* P-62m NaO(10-10) on P63/m Ba4Ta2O9(0001), fit 2: ML-r²SCAN+rVV10 with HSE06 band edges VBO (NaO − Ba₄Ta₂O₉) 0.78 eV
* I41md NbP(101) on R-3m CuCrO2(11-20): ML-r²SCAN+rVV10 with HSE06 band edges (remark: this method failed a lab check) n-SBH 1.72 eV
* LiPt3B (P-62m), B migration by the interstitial mechanism, path: the easiest: ML-r²SCAN on a learned potential's paths migration energy ΔEm 1.11 eV
* Be₃AlZn₅InS₁₁ (C2, No. 5): ML-HSE06, on the structure from r²SCAN optical dielectric constant ε∞ calculated with HSE06 5.10
* A15 molybdenum, dilute Al dopant: ML-DFT-r2SCAN heat of solution with respect to the pure elemental solute -0.65 eV
* amorphous gallium-selenium (20 at.% Ga and 80 at.% Se): ML-r²SCAN+rVV10 (remark: a learned potential made the glass) mass density (ρ) 4.44 g cm⁻³
* largely disordered LaZr on amorphous Al2O3 with 2 O/nm² between them: ML-DFT-r2SCAN (remark: a learned potential made the glass) ideal work of separation with unrelaxed surfaces 3.60 J/m²
* a-La₀.₆Si₀.₂₉Al₀.₀₇Hf₀.₀₄Ox: ML-r²SCAN with HSE06's shift (remark: a learned potential made the glass; this method failed a lab check) estimated Tauc gap 5.79 eV
* Ti5PbC4 (P63/mmc): ML-DFT-r2SCAN estimated band gap 0.00 eV
* a-La₀.₆₈Al₀.₂₁Zr₀.₁₁Ox: ML-DFT-r2SCAN (remark: a learned potential made the glass) ε(0) 22.8
* amorphous Ti47Si38Mg15 oxynitride with 15% N: ML-DFT-HSE06 (remark: a learned potential made the glass) estimated Eg (with band tails) 3.38 eV
* Cu₂HgSiS₄(010) grown on Ag₂O(100): ML-r²SCAN+rVV10 with HSE06 band edges VBO (Cu₂HgSiS₄ − Ag₂O) -0.08 eV
* a-Ge–P–Se–S (40 at.% Ge, 19 at.% P, 7 at.% Se and 34 at.% S): ML-r²SCAN+rVV10 (remark: a learned potential made the glass) Young's modulus (Y) 35.2 GPa
* HoIr₃O₆ (C2/m, No. 12): ML-DFT-r2SCAN average linear thermal expansivity at T = 300 K 4.8 ×10⁻⁶ K⁻¹
* C₁₅H₁₅FN₄O₄ (P1̄, No. 2): ML-r²SCAN+rVV10 electron effective mass m* 8.5 mₑ
* Ba₄Cd (I4/mmm, No. 139): ML-DFT-r2SCAN shear modulus 7.2 GPa